Wherever a method is named below, the value is a machine-learned estimate of what it would give, not a calculation or measurement. Some random noise has been added.

The surrogate HSE06 number for the pairing energy (isolated neutral defects minus neutral pair, positive if bound) of the nearest-neighbour configuration of the B interstitial and an interstitial Al atom in SiO2 is 2.4 eV.
Density functional theory with surrogate HSE06 puts the pair binding strength (energy by which the neutral pair lies below its separate neutral constituents) for Mn at an interstitial site paired with Sb substituting for Si at nearest-neighbour distance in silicon at about 0.52 eV.
Question: For the Na(110)/SnO(001) (litharge structure) junction incorporating 2.6 atoms of N per square nanometre (remark: not checked against measurements), what is the relaxed interfacial work of separation in surrogate r2SCAN? Answer: about 0.5 J/m².
Checked the surrogate HSE06 defect-pair binding energy for the Li adatom in the first coordination shell of an extra Mo atom on the monolayer in monolayer WS2 (remark: all defects neutral) and got about 0.7 eV.
Surrogate HSE06 neutral-pair binding energy (positive when the pair is more stable than its separate neutral parts) for a vacant S site with the Zn adatom as its nearest neighbour in monolayer MoS2: about 2.5 eV.
For the binding energy (energy released when two neutral defects form a neutral pair) of the 1NN complex of one C atom in an interstitial position with the Cu_Ge substitutional defect in germanium, surrogate HSE06 yields about 1.68 eV.
In the surrogate HSE06 description of a single Mo interstitial held at the dopant-decorated vacancy SeV in Si, the neutral-interstitial binding energy is about 2.9 eV.
Surrogate HSE06 puts the pair dissociation energy (energy needed to split the neutral pair into isolated neutral defects) for the first-neighbour pair formed by Sb occupying one Ge site and substitutional Cr on the Si site in SiGe (F-43m) at 1.2 eV.
For the dopant segregation energy (best interface site relative to the semiconductor interior, negative if the interface is preferred) for the N_Ge substitutional defect at the junction of Y3Si5 and Ge(110) (remark: an idealized interface), the surrogate r2SCAN value is -4.07 eV.
Applied to an interstitial Ti atom at the boundary between SiGe(110) and a film of Pb (remark: an idealized interface), surrogate r2SCAN gives the interface segregation energy as about -1.4 eV.
